README: all listed values are machine-learned estimates of what the stated method would give and should not be cited as calculations or measurements. Some random noise has been added.

With ML-predicted HSE, the E$_b$ for neutral defects (energy cost of separating the pair) for F on Sb's site next to interstitial Ni in zinc-blende GaSb (F-43m) is 1.4 eV.
We report the ML-predicted HSE complex binding energy (neutral defects, positive if bound) for Ba on Si's site next to interstitial B in zinc-blende SiGe (F-43m, an ordered alloy) as 2.51 eV.
If ML-predicted HSE is used for a nitrogen substitutional on oxygen paired with the nickel interstitial in anatase (titanium(IV) oxide), the resulting complex binding energy for neutral defects (energy cost of separating the pair) is 3.6 eV.
Applied to a complex of one vacancy and two Zn on adjoining lattice sites in diamond cubic silicon with the Pd interstitial attached (remark: all defects neutral), ML-predicted HSE gives the binding energy of the added interstitial as 2.95 eV.
Evaluating the pair binding energy (positive if bound) for neutral pair from neutral constituents for P on Ga's site next to Sb on Ga's site in wurtzite GaN (P63mc) with ML-predicted HSE gives 0.48 eV.
The binding energy (positive if they attract) (between neutral defects) that ML-predicted HSE assigns to the Wᵢ-Agᵢ associate in wurtzite GaN is 2.2 eV.
For the oxygen-nitrogen pair (O_Si–N_i) in zinc-blende Si0.5Ge0.5 (an ordered alloy), ML-predicted HSE gives the binding energy (positive if they attract) (between neutral defects) as 1.6 eV.
We consider a Zn–Si defect pair (Zn_Al–Si_As) in aluminium arsenide, for which the ML-predicted HSE pair binding energy (neutral defects, energy released on pairing) is 0.31 eV.
Result for the Al_i–Cr_Ge complex in zincblende SiGe (alloy in an ordered configuration), ML-predicted HSE level, binding energy (positive if they attract) (between neutral defects): 2.2 eV.
Modelling the Sn(100)/C49-structured TiSi2(001) interface after the addition of an amount of P equivalent to 2/3 ML (remark: not checked against measurements) with ML-predicted r²SCAN, one finds that the separation energy per unit area (after relaxation, impurity kept on the side that minimizes the energy) is 0.40 J m-2.
Using ML-predicted HSE, we find that the binding energy (positive if they attract) (between neutral defects) for the antimony-hafnium pair (Sb_O–Hf_Sn) in cassiterite (tin dioxide) is -0.33 eV.
